Learned estimates of DFT results for known or invented materials (not simulated directly)

formula & space group & theory & distance to the next conduction band of its spin [eV] \\
\hline
CaVO$_{3}$ & P$\bar{1}$, No. 2 & ML-r2SCAN+U & 0.03 \\